Estimated by a model fitted to DFT

| compound | theory | work of separation [J/m²] |
|---|---|---|
| cubic K3AuO(110)/orthorhombic RuP2(010) | estimated r2SCAN+rVV10 | 0.59 |
| cubic Ac(111)/cubic Cu3Au(111) | estimated r2SCAN+rVV10 | 2.58 |